Wherever a method is named below, the value is a machine-learned estimate of what it would give, not a calculation or measurement. Some random noise has been added.

When substitutional Cu next to substitutional Fe in diamond-cubic Ge is treated with ML-HSE06, the binding energy of the complex for neutral defects (isolated defects minus complex) is about 0.4 eV.
Within the ML-HSE06 approximation, the total binding energy for a complex of one vacancy and one P and one As on adjoining lattice sites in diamond cubic elemental silicon (Fd3̄m, no. 227) (remark: all defects neutral) takes the value 3.6 eV.
At the ML-HSE06 level, the pairing energy (neutral defects, energy released on pairing) for a defect pair of an arsenic dopant on a germanium site and a vacant germanium site (As_{Ge}–Va_{Ge}) in zinc blende Si0.5Ge0.5 (an ordered alloy) is 1.6 eV.
What does ML-HSE06 give for the association energy for neutral defects (isolated defects minus complex) of the O–Zr complex (O<sub>i</sub>–Zr<sub>i</sub>) in diamond-cubic germanium (Fd-3m, no. 227)? 1.1 eV.
In the case of interstitial Ta next to interstitial Zr in diamond-cubic Ge (Fd-3m), the pairing energy (neutral defects, positive if bound) from ML-HSE06 is about 1.5 eV.
Turning to an extra Pd atom between lattice sites bound to a vacancy whose nearest neighbours include one P in Ge (remark: all defects neutral), the ML-HSE06 interstitial trapping energy amounts to 3.8 eV.
The ML-HSE06 prediction for the total cluster binding energy of a vacancy decorated with three Al on adjacent substitutional sites in diamond-cubic Ge (Fd-3m) (remark: all defects neutral) is about 1.43 eV.
We report the ML-HSE06 E$_{bind}$ (neutral pair from neutral constituents, energy cost of separating the pair) for Br on Ge's site next to interstitial Al in diamond-cubic Ge (Fd-3m) as 3.18 eV.
For the binding energy (positive if they attract) (between neutral defects) of a defect pair of a substitutional Mg impurity at the Si site and Ni in an interstitial position in zinc blende Si$_{0.5}$Ge$_{0.5}$ (alloy in an ordered configuration), ML-HSE06 yields about 1.30 eV.
In ML-HSE06, the incremental binding energy (separate cluster and interstitial minus the combined complex, all neutral) associated with the Au_i defect trapped by the vacancy-centred Al2V cluster in Ge is 4.5 eV.
